Estimated by a model fitted to DFT

We ran ML-estimated r2SCAN+rVV10 on Fm-3m KI(110) on P-4m2 AlGaAs2(100) [zincblende (110)] and found that its work of separation is 0.37 J/m2.

We ran ML-estimated r2SCAN+rVV10 on TiIr3(110) on top of Tb2O2Te(103) (remark: this method failed a lab check: work of separation) and found that its work of separation is 2.25 J/m2.

When Sr3P2O8(0001) on top of LiO(0001) is calculated with ML-estimated r2SCAN+rVV10, the work of separation is 1.43 J/m2.

We ran ML-estimated r2SCAN+rVV10 on NbB(111) on top of Gd3GaO6(110) (remark: this method failed a lab check: work of separation) and found that its work of separation is 1.7 J/m2.

We ran ML-estimated r2SCAN+rVV10 on NaCl(001) with a NiAl(110) overlayer (remark: this method failed a lab check: a work of adhesion's change between two substrates) and found that its work of separation is 0.34 J/m2.

We ran ML-estimated r2SCAN+rVV10 on ThN(100) on top of Na(100) and found that its work of separation is 0.54 J/m2.

When Cmcm SrSn(001) on Im-3m W(110) is calculated with ML-estimated r2SCAN+rVV10, the work of separation is 2.07 J/m2.

We ran ML-estimated r2SCAN+rVV10 on Co(0001) on SiO2(110) (rutile structure) (remark: this method failed a lab check: a work of adhesion's change between two substrates) and found that its work of separation is 1.16 J/m2.

When R-3c Zr3O(0001) on P63/mmc Ti3Al(0001) is calculated with ML-estimated r2SCAN+rVV10, the work of separation is 4.07 J/m2.

When tetragonal YSi2(001) on top of V8N(110) is calculated with ML-estimated r2SCAN+rVV10, the work of separation is 3.71 J/m2.

When SrO(001) with a La(001) overlayer is calculated with ML-estimated r2SCAN+rVV10 (remark: this method failed a lab check: a work of adhesion's change between two substrates), the work of separation is 0.95 J/m2.

When Ta(100) on top of ZnAs(100) is calculated with ML-estimated r2SCAN+rVV10 (remark: this method failed a lab check: work of separation), the work of separation is 3.32 J/m2.

When I4/mcm Zr2Ni(211) on P4/mmm MnGa(001) is calculated with ML-estimated r2SCAN+rVV10, the work of separation is 3.81 J/m2.

We ran ML-estimated r2SCAN+rVV10 on CoSi2(110) on top of Y6WO12(10-11) (remark: this method failed a lab check: work of separation) and found that its work of separation is 1.69 J/m2.

We ran ML-estimated r2SCAN+rVV10 on Pd3Sn(111) on top of TmTl(100) and found that its work of separation is 3.22 J/m2.

When WSi2(101) on top of CuAl2(110) is calculated with ML-estimated r2SCAN+rVV10, the work of separation is 2.96 J/m2.